Properties predicted by machine learning for known or invented materials.

With ML-r²SCAN with spin–orbit coupling, we obtain for monoclinic K6La7Bi3Te15S4 [C2/c, #15] a valence spin splitting coefficient α of 0.000 eV Å.
Calculations on monoclinic La5AgOs2RhO15 [P21/c, #14] with ML-r²SCAN with spin–orbit coupling yield a valence spin splitting coefficient α of 0.000 eV Å.
Calculations on orthorhombic AcCoCuTeS2 [Ccc2, #37] with ML-r²SCAN with spin–orbit coupling yield a valence spin splitting coefficient α of 0.170 eV Å.
With ML-r²SCAN with spin–orbit coupling, we obtain for triclinic C8H8HgF6Al4Sb [P-1, #2] a valence spin splitting coefficient α of 0.000 eV Å.